These calculated values have been blurred a little, so none is exact

* monoclinic ZrO2, substitutional C on the O sublattice next to an Y_Zr substitution: approximate HSE06 binding energy of the -1 complex 0.16 eV
* zinc-blende InP in F-43m, O_P-P_In pair: approximate HSE06 defect-pair binding energy for O_P(+1) + P_In(+2) → O_P–P_In(+3) 0.21 eV
* HfO2 in Pca21, complex of Sc on the Hf sublattice and Ta at a site normally held by Hf at nearest-neighbour separation: approximate HSE06 binding energy of the pair in charge state -2 0.5 eV
* 4H-SiC in P63mc, S_C substitutional defect directly beside the S_C substitutional defect: approximate HSE06 complex binding energy for total charge +1 -0.07 eV
* rutile TiO2 in P42/mnm, substitutional Ga on the Ti site paired with substitutional Mg on the Ti site at nearest-neighbour distance: approximate HSE06 (remark: sensitive to the host's soft mode; the host may rearrange around Ga_Ti–Mg_Ti(+2)) energy gain upon Ga_Ti(+1) + Mg_Ti(0) + h⁺ → Ga_Ti–Mg_Ti(+2) 0.19 eV
* α-Ge, Al on Ge's site next to C on Ge's site: approximate HSE06 complex binding energy, Al_Ge(-1) + C_Ge(0) → Al_Ge–C_Ge(-1) 0.22 eV
* HfZrO4 in Pc, nearest-neighbour configuration of substitutional F on the O site and W occupying one Hf site, an ordered alloy: approximate HSE06 fixed-charge binding energy for F_O(+1) + W_Hf(+1) → F_O–W_Hf(+2) -0.4 eV
* α-quartz SiO2, Ge-on-Si substitution with N occupying one O site as its nearest neighbour: approximate HSE06 pair binding energy for a Fermi level at the valence band's top 0.54 eV